# A fitted model's guesses for possibly hypothetical materials

Ra2CeAg5S6 (C2/m) was studied in ML-hybrid DFT (HSE06), where its estimated minimum direct band gap with spin-orbit coupling equals 2.28 eV. Ga$_{2}$TlRbCl$_{8}$ (R$\bar{3}$) was studied in ML-hybrid DFT (HSE06), where its estimated minimum direct band gap with spin-orbit coupling equals 5.52 eV. CaGe$_{3}$Se$_{6}$ (R3) was studied in ML-hybrid DFT (HSE06), where its estimated minimum direct band gap with spin-orbit coupling equals 1.12 eV. Within ML-r2SCAN+rVV10, AuAgF$_{4}$ (Immm) is found to have an estimated minimum direct band gap with spin-orbit coupling of 1.64 eV. Na2Hg3I8 (Im-3m) was studied in ML-r2SCAN+rVV10, where its estimated minimum direct band gap with spin-orbit coupling equals 1.77 eV. Within ML-hybrid DFT (HSE06), SnSe$_{3}$O$_{9}$ (Cc) is found to have an estimated minimum direct band gap with spin-orbit coupling of 4.60 eV. Within ML-DFT (r2SCAN), Al3 O8 Pb2 Sm1 (Pn-3m, no. 224) (remark: 4f levels left out) is found to have an estimated minimum direct band gap with spin-orbit coupling of 3.29 eV. Within ML-DFT (r2SCAN), NbGa$_{3}$Pb$_{3}$Si$_{2}$O$_{14}$ (P321) is found to have an estimated minimum direct band gap with spin-orbit coupling of 3.48 eV.